Estimates from a network trained on simulations for known or invented materials:

ML-r2SCAN run on Cr3 F1 S12 Se4 (space group P63) finished: ab-plane effective electron mass = 6.8 m_0
ML-r2SCAN run on F8 Sr2 Th1 (space group I4/mmm) finished: ab-plane effective electron mass = 8.0 m_0
ML-r2SCAN run on Cl2 F12 H1 K1 (space group I4/mcm) finished: ab-plane effective electron mass = 3.3 m_0
ML-r2SCAN+rVV10 run on Gd1 Rb1 S4 (space group P4/nbm) finished: ab-plane effective electron mass = 0.64 m_0